Y3Zr5N8 in R-3m was studied in ML-DFT-HSE06, where its estimated bandgap energy equals 0.0 eV. Within ML-r2SCAN with HSE06 band edges, the 4H-SiC (000-1)/VZn3 interface (remark: this method failed a lab check) is found to have an n-type Schottky barrier height of 1.7 eV. K2Si2ZnTe4 in No. 23 was studied in ML-DFT-HSE06, where its estimated bandgap energy equals 2.0 eV. Within ML-DFT-r2SCAN, SrZr2O5 in No. 12 (at 300 K) is found to have a k_L (no isotope scattering) of 1.7 W/m-K. Al31BN32 in No. 215 was studied in ML-DFT-r2SCAN, where its r2SCAN-BTE orientationally averaged lattice thermal conductivity at 300 K in the isotopically pure limit equals 118 W/m-K. Zn2CoO4 in No. 91 was studied in ML-r2SCAN+U, where its effective mass (holes) equals 4 m0. Within ML-DFT-r2SCAN, Zr2VPd9 (211) in No. 123 is found to have a surface energy per unit area of 1.9 J/m2. C10H18MnN2O8 in Cc was studied in ML-r2SCAN+U, where its bulk elastic modulus equals 22 GPa.